Estimates from a network trained on simulations for materials that may not exist.

Crystal, Theory, Gibbs free energy of grain boundary segregation [eV]
Br impurity in Ag at T = 900 K, ML-r2SCAN, -0.5